# Properties predicted by machine learning

We ran ML-r²SCAN+rVV10 on La2Rh3Pd5 (Cmc2_1) and found that its ΔH_f is -0.5 eV/atom. When ZnSnTeO6 (P-31c) is calculated with ML-B3LYP, the estimated E_g is 3.4 eV. When RbSmS2(01-18) surface (R-3m) (from the bulk band edges) is calculated with ML-HSE06 hybrid DFT (remark: 4f levels left out), the IP is 5.2 eV. We ran ML-r²SCAN and r²SCAN+rVV10 on Na3Cr3MoSe7S (P-6m2) and found that its total (electronic + ionic) dielectric constant is 14. We ran ML-r²SCAN with HSE06 band edges on YGe on 3C-SiC(110) (remark: this method failed a lab check) and found that its n-type Schottky barrier height is 0.7 eV. We ran ML-RPBE on Bi4Se3(0001) surface (R-3m) and found that its DFT-RPBE OH adsorption energy is 1.1 eV. When Np2H2Br3Cl (P3m1) is calculated with ML-r²SCAN+rVV10, the m_h is 24 m_e. When Rb6LaBr3Cl6 (P1) is calculated with ML-r²SCAN+rVV10, the shear modulus is 7 GPa. When Sc6Sr5Sb (Cmmm) is calculated with ML-r2SCAN meta-GGA, the estimated E_g is 0.0 eV. We ran ML-r²SCAN+U+rVV10 on RbAgCoBr4 (I-4) and found that its ΔH_f is -0.9 eV/atom. We ran ML-r2SCAN meta-GGA on the largely disordered Sc3Ni/ZrO2 interface (remark: a learned potential made the glass) and found that its work of adhesion W_ad for rigid separation is 5.0 J/m2. We ran ML-r²SCAN+rVV10 with HSE06 band edges on cubic DyH2(110) on an InSe(0001) [P6_3/mmc] substrate (remark: this method failed a lab check; 4f levels left out) and found that its n-type Schottky barrier height is 0.3 eV. We ran ML-r2SCAN meta-GGA on Ca16Zr15TiO48 (P-1) and found that its ion-clamped dielectric constant is 4.3. We ran ML-r²SCAN+rVV10 on the 1L SnSe/ZrSiSe interface and found that its work of adhesion W_adh for rigid separation is 0.4 J/m2. We ran ML-r²SCAN with hybrid band edges on a Zr0.4Sn0.6O2 gate dielectric on GaN (remark: a learned potential made the glass; this method failed a lab check) and found that its electron barrier height is -0.3 eV. When Ga3SbAs2 (Cmc2_1) is calculated with ML-r²SCANh, the estimated E_g is 1.3 eV.